# A fitted model's guesses for possibly hypothetical materials

Q: What does ML-DFT-r2SCAN give for MgBe7O8 in P3m1?
A: The static permittivity is 7.1.

Q: What does ML-r²SCAN with hybrid band edges give for the SiN0.52O1.22/4H-SiC insulator-semiconductor interface (remark: a learned potential made the glass; this method failed a lab check)?
A: The electron barrier is 2.53 eV.

Task: estimate the ML-r²SCAN with HSE06 band edges result for the interface between Mo2C and AlN (0001) (remark: this method failed a lab check).
Answer: electron barrier 2.35 eV

Q: What does ML-DFT-r2SCAN give for Cu6SnMoSe8 in F-43m?
A: The static permittivity is 10.5.